Machine-learning estimates, not calculations

I4/mmm TiGa3(112) on P-4m2 Si3Ge(112) [diamond structure (110)] / estimated r2SCAN+rVV10 (remark: this method failed a lab check: work of separation) / W_sep: 2.31 J m⁻²
P-31m Ta2N(10-10) on top of P-3m1 SrMg2N2(10-11) / estimated r2SCAN+rVV10 (remark: this method failed a lab check: work of separation) / W_sep: 2.46 J m⁻²
Pnma Co2Si(001) on top of I4/mmm TiGa3(112) / estimated r2SCAN+rVV10 / W_sep: 3.17 J m⁻²
Fm-3m NiO(100) on top of P4mm BaTiO3(100) / estimated r2SCAN+rVV10 / W_sep: 2.56 J m⁻²
Pm-3m LaZn(111) on Im-3m Mo(110) / estimated r2SCAN+rVV10 / W_sep: 3.05 J m⁻²
P63mc BeO(11-20) on top of P3121 Te(10-10) / estimated r2SCAN+rVV10 / W_sep: 0.27 J m⁻²
P63/mmc Zn(0001) on Fm-3m NaH(100) / estimated r2SCAN+rVV10 (remark: this method failed a lab check: work of separation) / W_sep: 0.53 J m⁻²
Fm-3m Rh(100) on top of R-3m KLaTe2(11-20) / estimated r2SCAN+rVV10 (remark: this method failed a lab check: work of separation) / W_sep: 1.96 J m⁻²
P63/mmc Hf3Al3C5(0001) on top of I-4 Zr3Te(110) / estimated r2SCAN+rVV10 / W_sep: 3.99 J m⁻²
Pm-3m Sc3InN(110) on top of P4/mmm CoPt(101) / estimated r2SCAN+rVV10 / W_sep: 2.91 J m⁻²
Fm-3m TaN(100) on top of Pm-3m YbIn(110) / estimated r2SCAN+rVV10 / W_sep: 2.01 J m⁻²
Fm-3m ZrN(100) on R-3m Y2C(10-14) / estimated r2SCAN+rVV10 / W_sep: 2.02 J m⁻²
P4/mmm NbIr(110) on C2/m NbTe2(20-1) / estimated r2SCAN+rVV10 / W_sep: 1.74 J m⁻²
I4/mmm TiGa3(112) on C2/c Y2MoO6(010) / estimated r2SCAN+rVV10 (remark: this method failed a lab check: work of separation) / W_sep: 1.76 J m⁻²
film of Co(0001) on β-gallia-structured Ga2O3(010) / estimated r2SCAN+rVV10 (remark: this method failed a lab check: a work of adhesion's change between two substrates) / W_sep: 2.11 J m⁻²
Fm-3m SrTe(100) on top of P42/mnm MgTa2O6(100) / estimated r2SCAN+rVV10 / W_sep: 0.8 J m⁻²
Cmcm NbB(010) on P-6m2 NbN(10-10) / estimated r2SCAN+rVV10 / W_sep: 3.94 J m⁻²
Pnnm PtGe2(101) on top of P63/mmc Nb2AlC(0001) / estimated r2SCAN+rVV10 / W_sep: 3.94 J m⁻²
Fm-3m NbC(100) on Fm-3m Pt(100) / estimated r2SCAN+rVV10 / W_sep: 3.42 J m⁻²
film of NiAl(110) on corundum-structured Al2O3(0001) / estimated r2SCAN+rVV10 (remark: this method failed a lab check: a work of adhesion's change between two substrates) / W_sep: 1.34 J m⁻²
R32 Ni3S2(01-12) on top of Pnma Cr3C2(001) / estimated r2SCAN+rVV10 / W_sep: 3.79 J m⁻²
I4/mmm TiAl3(101) on top of P63/mmc GaS(0001) / estimated r2SCAN+rVV10 (remark: this method failed a lab check: work of separation) / W_sep: 0.6 J m⁻²
P4/nmm LaOBr(001) on top of P4/nmm BaHBr(001) / estimated r2SCAN+rVV10 / W_sep: 0.21 J m⁻²
Fm-3m ThGe(100) on top of Fm-3m YSb(100) / estimated r2SCAN+rVV10 / W_sep: 1.61 J m⁻²